A fitted model's guesses for materials that may not exist (not first-principles results).

When ZrMnRhCu [F-43m] is calculated with ML-r2SCAN, the reflectivity at 450 nm is 46.6 %.
When HgCaBiSbO6 [P222] is calculated with ML-r2SCAN shifted to the HSE06 gap+SOC, the double refraction at long wavelengths is 0.045.